| formula | symmetry | case | theory | remark | result |
|---|---|---|---|---|---|
| Y4Zr3O12 | P-1 | Y migration by the vacancy mechanism, charge: 3, path: the easiest | ML-r²SCAN on a learned potential's paths | - | migration barrier 2.85 eV |
| amorphous Si0.89Sc0.11O1.055N0.593 | - | - | ML-r2SCAN meta-GGA | a learned potential made the glass | formation energy -2.22 eV/atom |
| orthorhombic Ta2BaSi4O14 | Cmm2, no. 35 | Si–Ba antisite pair, charge: 0 | ML-r2SCAN meta-GGA | - | energy to exchange two nearby atoms 6.99 eV |
| monoclinic ordered HgAs1.5P0.5 | P21, no. 4 | (100) surface plane, from the bulk band edges | ML-HSE06 hybrid DFT | - | ionization energy 4.96 eV |
| rhombohedral Ag2Au4YLa | R-3m, no. 166 | - | ML-r2SCAN meta-GGA | - | bulk modulus 87 GPa |
| AlBe/a-Al2O3 interface | - | - | ML-r2SCAN meta-GGA | a learned potential made the glass | unrelaxed work of separation 1.98 J/m² |
| monoclinic Al2Rb2Te3C | C2, no. 5 | C antisite on the Te site, under the most favorable growth conditions for the defect | ML-r²SCAN with HSE06 band edges | further charges may be stable | formation energy with Fermi level in mid gap 4.12 eV |
| amorphous Mo50Si50 oxynitride with 39% N | - | - | ML-r²SCAN+rVV10 | a learned potential made the glass | formation energy -1.92 eV/atom |
| tetragonal Fe4GaTaC2 | P4/mcc, no. 124 | (111) surface plane | ML-r2SCAN meta-GGA | - | surface energy 1.96 J/m2 |
| orthorhombic Cr6Zn2Ti10Ge4O39 | Immm, no. 71 | - | ML-r²SCAN+U | - | mean electron effective mass 4.0 m_e |
| GaN(0001) with a Ru overlayer | - | - | ML-r²SCAN with HSE06 band edges | this method failed a lab check | electron barrier 1.78 eV |
| monoclinic GaSr2GeN | P21/m, no. 11 | P at the N position | ML-HSE06 hybrid DFT | further charges may be stable | transition level above valence band (+1/0) 0.01 eV |
| Ge/ZnS0.625Se0.1875Te0.1875 on Si0.5Ge0.5(110) | - | - | ML-HSE06+SOC | this method failed a lab check | electron barrier from the first layer into the second 0.11 eV |
| monoclinic Ta5Rb3K2Br20O5 | C2, no. 5 | - | ML-HSE06+D3 | - | formation energy -1.69 eV/atom |
| MnBr4O12 bilayer | - | - | ML-r²SCAN+rVV10 | this method failed a lab check | work of separation 0.367 J/m² |
| cubic Al2CuY | F-43m, no. 216 | (100) surface plane | ML-GGA-PBEsol | - | surface energy 1.13 J/m2 |